Estimates for ideal, clean interfaces

## Fm-3m K$_2$Te(110) grown on I-42d AgInS$_2$(110)
estimated r2SCAN+rVV10 results
ideal work of separation (W$_{sep}$): 0.6 J m⁻²

## Cmcm CrB(010) grown on Cmcm SnSe(010)
estimated r2SCAN+rVV10 results
remark: this method failed a lab check: work of separation
ideal work of separation (W$_{sep}$): 2.1 J m⁻²

## Fddd RuAl$_2$(101) grown on R-3c Cr$_2$O$_3$(01-12)
estimated r2SCAN+rVV10 results
ideal work of separation (W$_{sep}$): 2.3 J m⁻²

## P63/mmc MnAs(10-10) on I-42d AgGaSe2(103)
estimated r2SCAN+rVV10 results
remark: this method failed a lab check: work of separation
ideal work of separation (W$_{sep}$): 0.9 J m⁻²

## Fd-3m LaMg$_2$(111) grown on P6$_3$/mmc PtSn(10-10)
estimated r2SCAN+rVV10 results
ideal work of separation (W$_{sep}$): 2.5 J m⁻²

## P6$_3$/mmc Sm(0001) grown on Fddd TiSi$_2$(010)
estimated r2SCAN+rVV10 results
ideal work of separation (W$_{sep}$): 2.8 J m⁻²

## Fm-3m Au(111) grown on Fd-3m MgIn$_2$S$_4$(100)
estimated r2SCAN+rVV10 results
remark: this method failed a lab check: work of separation
ideal work of separation (W$_{sep}$): 0.9 J m⁻²

## F-43m ZnSe(111)A grown on Cmcm AgCuS(001)
estimated r2SCAN+rVV10 results
ideal work of separation (W$_{sep}$): 1.5 J m⁻²

## Pm-3n V$_3$Sb(110) grown on I-43d Th$_3$P$_4$(110)
estimated r2SCAN+rVV10 results
remark: this method failed a lab check: work of separation
ideal work of separation (W$_{sep}$): 3.9 J m⁻²

## P4/mcc NbTe$_4$(111) grown on P6/mmm NbAu$_2$(10-10)
estimated r2SCAN+rVV10 results
ideal work of separation (W$_{sep}$): 2.8 J m⁻²

## Cmcm ZrGe$_2$(021) grown on Fm-3m Co$_2$FeSi(110)
estimated r2SCAN+rVV10 results
ideal work of separation (W$_{sep}$): 2.9 J m⁻²

## I4/mcm W5Si3(110) on Pm-3m TbZn(110)
estimated r2SCAN+rVV10 results
ideal work of separation (W$_{sep}$): 3.3 J m⁻²

## P6$_3$/mmc Re(0001) grown on Im-3m V(110)
estimated r2SCAN+rVV10 results
ideal work of separation (W$_{sep}$): 6.5 J m⁻²

## Al$_3$Sc(111)/CeO$_2$(110)
estimated r2SCAN+rVV10 results
remark: this method failed a lab check: a work of adhesion's change between two substrates
separation work: 2.1 J m⁻²

## Pm-3n V$_3$Si(111) grown on Fm-3m CaO(100)
estimated r2SCAN+rVV10 results
remark: this method failed a lab check: work of separation
ideal work of separation (W$_{sep}$): 1.8 J m⁻²

## Im-3m W(111) grown on P-3m1 ZrTe$_2$(0001)
estimated r2SCAN+rVV10 results
ideal work of separation (W$_{sep}$): 1.7 J m⁻²